Estimates, from a fitted model

For each compound: ML-estimated E_g [electronvolts]; ML-estimated optical dielectric constant
Zr0.005Sn0.044Ge0.836TeSb0.1: 0.65 31.2
BaTiS0.5O2.5: 2.19 5.7
SrLa2Te5S14: 1.70 7.3
ClCaS2Sb: 2.15 6.1
NdGeAgS4: 2.61 6.6
Cu4VSe4: 1.01 9.1
GeS0.99Se0.01: 1.60 11.3
MgRuF2.64O3.36: 1.66 3.29
Li2(MoO2)3(As2O7)2: 3.05 3.80
AgIn0.66Ga0.34Se2: 1.44 7.2
CrSb2S4Br: 1.13 9.8
Nd2MnCoO6: 1.26 5.6
KAlSe2: 3.54 4.08
Ag1.57As0.1O1.43: 1.20 8.7
CsO6W1.56Zr0.44 (space group Fd-3m): 3.54 4.00
NaAg0.92Cu0.08In2GeS6: 2.53 5.1
MnYS3: 1.25 8.1
Er0.6Ho0.4Ni0.96Sb: 0.15 15.8
Zn2AsN3: 2.85 5.1
BaNb2O11V2: 2.09 4.43
SrCdSiTe4: 1.61 7.5
Cu2Sn0.17Si0.83S3: 2.01 7.3
Cd2GdVO6: 3.10 4.29
SnP2: 0.88 14.3
Cs2V3AgO9: 1.98 3.70
InP0.61As0.39: 0.96 10.2
SrZnLuNbO6: 3.73 4.37
Ca0.375Sr0.125TaO3 (space group Pnma): 4.03 4.50
Tb4AlSbS9: 2.22 6.8
Ba5.97Sr0.03HfSe8: 2.27 5.3
Na0.3Cs0.7CuF3: 3.21 2.45
TiKSbSe3.75O1.25: 1.40 6.8